Rough figures, taken from calculations and perturbed at random

monoclinic HfO<sub>2</sub>, silicon-titanium pair (Si<sub>Hf</sub>–Ti<sub>Hf</sub>) by approximate HSE06 hybrid DFT → transition level above valence band (-1/-2) 3.96 eV